{"compound": "trigonal Fr14BiMo7Br45", "space_group": "No. 162", "method": "ML-r2SCAN+rVV10", "electron effective mass [m0]": 7.4}
{"compound": "orthorhombic Na2Li3AgCl6", "space_group": "No. 36", "method": "ML-r2SCAN and r2SCAN+rVV10", "static relative permittivity": 8.6}
{"compound": "Cu3Sn (100) [Pmmn]/Sc2Si2O7 (110) [C2/m]", "method": "ML-r2SCAN+rVV10 with HSE06 band edges", "remark": "this method failed a lab check", "barrier height ΦBn [eV]": 2.07}
{"compound": "tetragonal MgPd5Te(103)", "space_group": "No. 123", "method": "ML-BEEF-vdW, on RPBE's structures", "adsorption energy ΔE_S calculated with the BEEF-vdW functional [eV]": -1.47}